Zn₀.₁₈₇₅Cd₀.₈₁₂₅Se/In₀.₇₅Ga₀.₂₅As₀.₃₁₂₅P₀.₆₈₇₅ heterojunction, (001) orientation, at the in-plane lattice constant of InP by ML-HSE06 + SOC (remark: this method failed a lab check) → CBM of In₀.₇₅Ga₀.₂₅As₀.₃₁₂₅P₀.₆₈₇₅ relative to Zn₀.₁₈₇₅Cd₀.₈₁₂₅Se 0.14 eV
Si₀.₂₁₈₇₅Ge₀.₇₈₁₂₅/Si₀.₄₆₈₇₅Ge₀.₅₃₁₂₅ heterojunction, (110) orientation, at the in-plane lattice constant of GaAs by ML-HSE06 + SOC (remark: this method failed a lab check) → CBM of Si₀.₄₆₈₇₅Ge₀.₅₃₁₂₅ relative to Si₀.₂₁₈₇₅Ge₀.₇₈₁₂₅ -0.12 eV
ZnS₀.₁₈₇₅Te₀.₈₁₂₅/AlP heterojunction, (001) orientation, at the in-plane lattice constant of MgS₀.₀₆₂₅Se₀.₉₃₇₅ by ML-HSE06 + SOC (remark: this method failed a lab check) → CBM of AlP relative to ZnS₀.₁₈₇₅Te₀.₈₁₂₅ -0.73 eV
Al₀.₅Ga₀.₅As₀.₁₂₅P₀.₈₇₅/GaAs heterojunction, (001) orientation, at the in-plane lattice constant of In₀.₄₃₇₅Ga₀.₅₆₂₅P by ML-HSE06 + SOC (remark: this method failed a lab check) → CBM of GaAs relative to Al₀.₅Ga₀.₅As₀.₁₂₅P₀.₈₇₅ 0.08 eV
Hg₀.₁₂₅Zn₀.₈₇₅Se/MgS₀.₈₇₅Te₀.₁₂₅ heterojunction, (110) orientation, at the in-plane lattice constant of In₀.₅Ga₀.₅P by ML-HSE06 + SOC (remark: this method failed a lab check) → CBM of MgS₀.₈₇₅Te₀.₁₂₅ relative to Hg₀.₁₂₅Zn₀.₈₇₅Se 0.83 eV
In₀.₆₈₇₅Ga₀.₃₁₂₅As/GaP heterojunction, (001) orientation, at the in-plane lattice constant of In₀.₇₅Al₀.₂₅As by ML-HSE06 + SOC (remark: this method failed a lab check) → CBM of GaP relative to In₀.₆₈₇₅Ga₀.₃₁₂₅As 0.40 eV
In0.1875Al0.8125As/In0.3125Al0.3125Ga0.375As on InP(001) by ML-HSE06 + SOC (remark: this method failed a lab check) → CBM of In₀.₃₁₂₅Al₀.₃₁₂₅Ga₀.₃₇₅As relative to In₀.₁₈₇₅Al₀.₈₁₂₅As -0.40 eV
Si₀.₂₁₈₇₅Ge₀.₇₈₁₂₅/Al₀.₅Ga₀.₅As heterojunction, (001) orientation, at the in-plane lattice constant of Ge by ML-HSE06 + SOC (remark: this method failed a lab check) → CBM of Al₀.₅Ga₀.₅As relative to Si₀.₂₁₈₇₅Ge₀.₇₈₁₂₅ 0.26 eV
Hg₀.₄₃₇₅Cd₀.₅₆₂₅Te/Cd₀.₈₁₂₅Mg₀.₁₈₇₅Te heterojunction, (110) orientation, at the in-plane lattice constant of CdTe by ML-HSE06 + SOC (remark: this method failed a lab check) → CBM of Cd₀.₈₁₂₅Mg₀.₁₈₇₅Te relative to Hg₀.₄₃₇₅Cd₀.₅₆₂₅Te 0.69 eV
In₀.₈₇₅Al₀.₁₂₅As/AlSb heterojunction, (001) orientation, at the in-plane lattice constant of InAs₀.₈₇₅P₀.₁₂₅ by ML-HSE06 + SOC (remark: this method failed a lab check) → CBM of AlSb relative to In₀.₈₇₅Al₀.₁₂₅As 1.17 eV
In₀.₁₈₇₅Al₀.₈₁₂₅As/In₀.₀₆₂₅Ga₀.₉₃₇₅Sb heterojunction, (001) orientation, at the in-plane lattice constant of GaSb by ML-HSE06 + SOC (remark: this method failed a lab check) → CBM of In₀.₀₆₂₅Ga₀.₉₃₇₅Sb relative to In₀.₁₈₇₅Al₀.₈₁₂₅As 0.03 eV
In₀.₆₈₇₅Ga₀.₃₁₂₅As₀.₆₂₅Sb₀.₃₇₅/In₀.₅₆₂₅Al₀.₄₃₇₅As heterojunction, (001) orientation, at the in-plane lattice constant of GaSb by ML-HSE06 + SOC (remark: this method failed a lab check) → CBM of In₀.₅₆₂₅Al₀.₄₃₇₅As relative to In₀.₆₈₇₅Ga₀.₃₁₂₅As₀.₆₂₅Sb₀.₃₇₅ 0.34 eV